ML-r²SCAN+rVV10 with HSE06 band edges gives O replacing Te in Ge2 Se1 Te1 (space group R3m, #160) (in the growth that favours it most) (remark: further charges may be stable) a formation energy with Fermi level in mid gap of 0.96 eV.

ML-r²SCAN with HSE06 band edges gives N replacing S in Al2 Cu2 S3 Te1 (space group C2, #5) (in the growth that favours it most) (remark: further charges may be stable) a formation energy with Fermi level in mid gap of 1.73 eV.

ML-r²SCAN with HSE06 band edges gives F on O's site in YVO4 (space group I41/a) (in the growth that favours it most) (remark: further charges may be stable) a formation energy with Fermi level in mid gap of -0.13 eV.

ML-r²SCAN with HSE06 band edges predicts that Cu replacing Zn in As3 P1 Si2 Zn2 (space group C2, #5) (in the growth that favours it most) (remark: further charges may be stable) has a formation energy with Fermi level in mid gap of 0.09 eV.

ML-r²SCAN with HSE06 band edges gives a P antisite on the S site in Cu1 P1 S1 Si1 (space group R3m, #160) (in the growth that favours it most) (remark: further charges may be stable) a formation energy with Fermi level in mid gap of 0.56 eV.

ML-r²SCAN with HSE06 band edges predicts that interstitial Na in Al3O3(VO4) (space group R3m) (in the growth that favours it most) (remark: further charges may be stable) has a formation energy with Fermi level in mid gap of 0.06 eV.

an ML model of the study of a defect (r²SCAN+rVV10, against HSE06's band edges) predicts that a C interstitial defect in O3 Sn2 (space group R-3, #148) (remark: further charges may be stable) has a defect's formation energy in mid-gap, under the growth that favours it of 4.23 eV.

ML-r²SCAN+rVV10 with HSE06 band edges gives Al replacing Si in S2 Si1 (space group P21/c, #14) (in the growth that favours it most) (remark: further charges may be stable) a formation energy with Fermi level in mid gap of 0.19 eV.

ML-r²SCAN+rVV10 with HSE06 band edges gives Sb replacing Te in As1 Si1 Te3 (space group R-3, #148) (in the growth that favours it most) (remark: further charges may be stable) a formation energy with Fermi level in mid gap of 0.43 eV.

ML-r²SCAN+rVV10 with HSE06 band edges predicts that Mn replacing Mg in Be1 Mg3 Se4 (space group P-43m, #215) (in the growth that favours it most) (remark: further charges may be stable) has a formation energy with Fermi level in mid gap of -0.13 eV.

an ML model of the study of a defect (r²SCAN, against HSE06's band edges) gives a H interstitial defect in Ga2 In1 P3 (space group Cc, #9) (remark: further charges may be stable) a defect's formation energy in mid-gap, under the growth that favours it of 2.06 eV.

ML-r²SCAN with HSE06 band edges predicts that a Mg vacancy defect in Ca1 La1 Mg1 O6 Ta1 (space group Pc, #7) (in the growth that favours it most) (remark: further charges may be stable) has a formation energy with Fermi level in mid gap of 0.68 eV.

ML-r²SCAN with HSE06 band edges gives interstitial H in NaW2O5(AsO4) (space group P212121) (in the growth that favours it most) (remark: further charges may be stable) a formation energy with Fermi level in mid gap of -0.73 eV.

ML-r²SCAN+rVV10 with HSE06 band edges gives Sr replacing P in Ca4 P2 Te1 (space group I-42d, #122) (in the growth that favours it most) (remark: further charges may be stable) a formation energy with Fermi level in mid gap of 2.70 eV.

ML-r²SCAN with HSE06 band edges gives a Zr antisite on the vanadium site in Hf2 Ni3 O24 V6 Zr1 (space group Pm, #6) (in the growth that favours it most) (remark: further charges may be stable) a formation energy with Fermi level in mid gap of 2.08 eV.

an ML model of the study of a defect (r²SCAN, against HSE06's band edges) gives P replacing Ge in Ag2 Ge1 S3 (space group Cmc21, #36) (remark: further charges may be stable) a defect's formation energy in mid-gap, under the growth that favours it of 0.63 eV.

ML-r²SCAN+rVV10 with HSE06 band edges gives As on Te's site in Ga2Te5 (space group Cmc21) (in the growth that favours it most) (remark: further charges may be stable) a formation energy with Fermi level in mid gap of 0.37 eV.

an ML model of the study of a defect (r²SCAN+rVV10, against HSE06's band edges) gives a Ni interstitial defect in Na2 Pd1 Se2 (space group Immm, #71) (remark: further charges may be stable) a defect's formation energy in mid-gap, under the growth that favours it of 1.28 eV.

ML-r²SCAN+rVV10 with HSE06 band edges gives an Al interstitial in Al1 Cr1 La2 Pd1 S8 (space group P-1, #2) (in the growth that favours it most) (remark: further charges may be stable) a formation energy with Fermi level in mid gap of 1.76 eV.

ML-r²SCAN with HSE06 band edges gives interstitial Sb in AgSbAsO6 (space group C2/c) (in the growth that favours it most) (remark: further charges may be stable) a formation energy with Fermi level in mid gap of 2.78 eV.

ML-r²SCAN+rVV10 with HSE06 band edges predicts that C replacing As in As1 In2 P1 (space group P-4m2, #115) (in the growth that favours it most) (remark: further charges may be stable) has a formation energy with Fermi level in mid gap of 2.53 eV.

ML-r²SCAN+rVV10 with HSE06 band edges gives an Ag vacancy defect in Ag3 Ga1 Se4 Sr1 (space group P42/mmc, #131) (in the growth that favours it most) (remark: further charges may be stable) a formation energy with Fermi level in mid gap of -0.25 eV.

an ML model of the study of a defect (r²SCAN+rVV10, against HSE06's band edges) gives a H interstitial defect in Pb1 Sn1 Te2 (space group P4/mmm, #123) (remark: further charges may be stable) a defect's formation energy in mid-gap, under the growth that favours it of 1.61 eV.

ML-r²SCAN with HSE06 band edges gives Cu on Ga's site in BaGa4O7 (space group Pmn21) (in the growth that favours it most) (remark: further charges may be stable) a formation energy with Fermi level in mid gap of 1.27 eV.

ML-r²SCAN with HSE06 band edges predicts that a S antisite on the Al site in Al2 Pb1 S3 (space group P-31m, #162) (in the growth that favours it most) (remark: further charges may be stable) has a formation energy with Fermi level in mid gap of 2.55 eV.

ML-r²SCAN with HSE06 band edges predicts that K replacing Ra in Mg1 O9 Ra3 Sb2 (space group P63/mmc, #194) (in the growth that favours it most) (remark: further charges may be stable) has a formation energy with Fermi level in mid gap of -0.02 eV.

ML-r²SCAN+rVV10 with HSE06 band edges predicts that F on Se's site in Zr2SeS3 (space group C2/m) (in the growth that favours it most) (remark: further charges may be stable) has a formation energy with Fermi level in mid gap of 0.23 eV.

an ML model of the study of a defect (r²SCAN, against HSE06's band edges) predicts that Ta replacing vanadium in La1 O9 V3 (space group P21/m, #11) (remark: further charges may be stable) has a defect's formation energy in mid-gap, under the growth that favours it of 1.06 eV.

ML-r²SCAN with HSE06 band edges predicts that interstitial H in PrBO3 (space group Pnma) (in the growth that favours it most) (remark: further charges may be stable) has a formation energy with Fermi level in mid gap of 1.56 eV.

ML-r²SCAN+rVV10 with HSE06 band edges predicts that a Mg vacancy defect in Hg2 Mg2 S5 Zn1 (space group I-4m2, #119) (in the growth that favours it most) (remark: further charges may be stable) has a formation energy with Fermi level in mid gap of 1.78 eV.

ML-r²SCAN with HSE06 band edges predicts that a H interstitial defect in Bi1 Nd1 O3 (space group Pnma, #62) (in the growth that favours it most) (remark: further charges may be stable) has a formation energy with Fermi level in mid gap of 0.88 eV.

ML-r²SCAN+rVV10 with HSE06 band edges predicts that Te on O's site in Bi2OTe2 (space group P4/nmm) (in the growth that favours it most) (remark: further charges may be stable) has a formation energy with Fermi level in mid gap of 2.32 eV.